Estimates, from a fitted model

# ML-estimated elastic constant C33 [gigapascals]
YNi2In2N | 200
Zr6C5N2 | 501
Hf0.92Zr0.08 | 190
Ru2Si2Tm | 250
GdCr2Si2B | 220
Rb2S0.95Te0.05 | 32
Ir5Sn4 | 320
Ti2Al0.21Cu0.79N | 300
MoC | 800
F2 | 11
CaCu(CO3)2 | 90
KBr3 | 27
NdNi2Ga2C | 210
CoH2 | 220
LiYH4 | 110
NiAu3 | 200
Cr2ReO5 | 400
Ga0.09Cr1.91O3 | 360
B4Mo4Ru2Rh3 | 470
hexagonal CrCo2 (P6/mmm) | 350
CsMgBr3 | 35
CeCrIn5 | 110
Sr(HO)2 | 36